Rough figures, taken from calculations and perturbed at random

| formula | space group | system | functional | remark | result |
|---|---|---|---|---|---|
| Al2O3 | R-3c | -1 state of the Br interstitial, corundum | approximate HSE06 | - | migration barrier (in all three dimensions) 1.9 eV |
| 4H-SiC | - | Cl_C-Ga_Si pair | approximate HSE06 | - | transition level above valence band (+1/0) 2.37 eV |
| silicon | - | vacant Si site adjacent to Al at a site normally held by Si | approximate HSE06 | - | binding energy (positive if they attract) (Fermi level at mid-gap) 1.12 eV |
| wurtzite AlN | - | Si on Al's site next to Y on Al's site | approximate HSE06 | - | binding energy (positive if they attract) (Fermi level at mid-gap) 0.1 eV |
| monoclinic HfO2 | P21/c | N on O's site next to interstitial F | approximate HSE06 | N_O–F_i(+4) can rearrange into a lower defect; the host may rearrange around N_O–F_i(+4); N_O–F_i(+3) can rearrange into a lower defect; the host may rearrange around N_O–F_i(+3); N_O–F_i can rearrange into a lower defect | position of the +4/+3 level above the VBM 0.4 eV |
| diamond | - | nearest-neighbour configuration of P on the C sublattice and the P-on-C substitution | approximate HSE06 | P_C–P_C(0) has rearranged away from the named sites; the host may rearrange around P_C–P_C(0) | binding energy (positive if they attract) (P_C(0) + P_C(0) → P_C–P_C(0)) 1.12 eV |
| zinc-blende ZnSe | F-43m | single Se vacancy paired with substitutional Al on the Zn site at nearest-neighbour distance | approximate HSE06 | - | binding energy of the pair in charge state +3 -1.29 eV |
| ZrO2 | P21/c | La_Zr–V_Zr complex in the -5 charge state, monoclinic | approximate r2SCAN | - | diffusion barrier (along [0 0 1]) 2.5 eV |